# Estimates from a network trained on simulations for known or invented materials

When AgNiF3 (Pnma) (at 300 K) is calculated with ML-r2SCAN+U, the lattice contribution to thermal conductivity in the isotopically pure limit is 1.74 W/(m·K). When monoclinic Ge1 S4 Te1 (C2, no. 5) (at 300 K) is calculated with ML-r2SCAN+rVV10, the lattice contribution to thermal conductivity in the isotopically pure limit is 2.31 W/(m·K). We ran ML-r2SCAN on Zn2PoTe (I-42d) (temperature: 300) and found that its lattice contribution to the thermal conductivity at room temperature (directional average, single isotope per element, r2SCAN + BTE) is 8.2 W/(m·K). We ran ML-r2SCAN on Mg4CdGa6Sn5P16 (I-4) and found that its lattice contribution to the thermal conductivity at room temperature (directional average, single isotope per element, r2SCAN + BTE) is 18.4 W/(m·K). When cubic Cl8 F2 Na8 Pd1 (Fm-3m, no. 225) (at 300 K) is calculated with ML-r2SCAN, the lattice contribution to thermal conductivity in the isotopically pure limit is 1.16 W/(m·K). We ran ML-r2SCAN on cubic La1 O4 Ta1 (P-43n, no. 218) (temperature: 300) and found that its lattice contribution to the thermal conductivity at room temperature (directional average, single isotope per element, r2SCAN + BTE) is 3.4 W/(m·K). When monoclinic O3 P1 Sb1 (P2_1/c, no. 14) (at 300 K) is calculated with ML-r2SCAN+rVV10, the lattice contribution to thermal conductivity in the isotopically pure limit is 2.05 W/(m·K). When triclinic Al1 Bi6 In1 O6 Te6 (P1, no. 1) is calculated with ML-r2SCAN+rVV10, the lattice contribution to the thermal conductivity at room temperature (directional average, single isotope per element, r2SCAN + BTE) is 0.94 W/(m·K). When monoclinic Al3 Ga28 In1 O48 (C2/c, no. 15) (at 300 K) is calculated with ML-r2SCAN, the lattice contribution to thermal conductivity in the isotopically pure limit is 11.6 W/(m·K). We ran ML-r2SCAN on monoclinic Mn1 Nb8 O28 Sn7 (C2, no. 5) (at 300 K) and found that its lattice contribution to thermal conductivity in the isotopically pure limit is 1.41 W/(m·K). When orthorhombic Al1 P1 Se4 Si1 Zn2 (C222, no. 21) is calculated with ML-r2SCAN, the lattice contribution to the thermal conductivity at room temperature (directional average, single isotope per element, r2SCAN + BTE) is 10.8 W/(m·K). We ran ML-r2SCAN+rVV10 on triclinic Al2 O11 Si4 (P-1, no. 2) (at 300 K) and found that its lattice contribution to thermal conductivity in the isotopically pure limit is 8.1 W/(m·K). We ran ML-r2SCAN+U on trigonal F6 Mg2 Sn1 (P-31m, no. 162) (at 300 K) and found that its lattice contribution to thermal conductivity in the isotopically pure limit is 2.31 W/(m·K). When orthorhombic La1 Sc1 Se3 (Pnma, no. 62) (temperature: 300) is calculated with ML-r2SCAN+rVV10, the lattice contribution to the thermal conductivity at room temperature (directional average, single isotope per element, r2SCAN + BTE) is 1.98 W/(m·K). When monoclinic Nd1 O6 Sr2 Ta1 (Pc, no. 7) is calculated with ML-r2SCAN, the lattice contribution to the thermal conductivity at room temperature (directional average, single isotope per element, r2SCAN + BTE) is 1.71 W/(m·K). We ran ML-r2SCAN on orthorhombic Cd1 Cs4 Sb2 Sn1 Te2 (Pccm, no. 49) (temperature: 300) and found that its lattice contribution to the thermal conductivity at room temperature (directional average, single isotope per element, r2SCAN + BTE) is 0.44 W/(m·K). We ran ML-r2SCAN on tetragonal Ba2 Ge4 Pb2 S16 Tl2 Zn3 (I-42d, no. 122) (temperature: 300) and found that its lattice contribution to the thermal conductivity at room temperature (directional average, single isotope per element, r2SCAN + BTE) is 0.38 W/(m·K). When orthorhombic Cl1 Cs1 I2 (Pnma, no. 62) (at 300 K) is calculated with ML-r2SCAN+rVV10, the lattice contribution to thermal conductivity in the isotopically pure limit is 0.38 W/(m·K). We ran ML-r2SCAN on monoclinic Ge2 O7 Sm2 (P2_1/c, no. 14) (temperature: 300) and found that its lattice contribution to the thermal conductivity at room temperature (directional average, single isotope per element, r2SCAN + BTE) is 2.38 W/(m·K). When tetragonal Ge1 Mn1 O6 Ti1 (P4_2nm, no. 102) (at 300 K) is calculated with ML-r2SCAN+U, the lattice contribution to thermal conductivity in the isotopically pure limit is 17.4 W/(m·K). We ran ML-r2SCAN+rVV10 on tetragonal K1 Nd1 Te4 (P4/nbm, no. 125) (at 300 K) and found that its lattice contribution to thermal conductivity in the isotopically pure limit is 1.40 W/(m·K). When hexagonal I1 Te1 (P6_3/mmc, no. 194) (temperature: 300) is calculated with ML-r2SCAN+rVV10, the lattice contribution to the thermal conductivity at room temperature (directional average, single isotope per element, r2SCAN + BTE) is 0.89 W/(m·K). We ran ML-r2SCAN on monoclinic C4 Co1 Li1 N4 S4 (P2/m, no. 10) and found that its lattice contribution to the thermal conductivity at room temperature (directional average, single isotope per element, r2SCAN + BTE) is 2.40 W/(m·K). We ran ML-r2SCAN+rVV10 on orthorhombic In5 Sb3 Sn1 Te1 (C222_1, no. 20) (temperature: 300) and found that its lattice contribution to the thermal conductivity at room temperature (directional average, single isotope per element, r2SCAN + BTE) is 5.3 W/(m·K).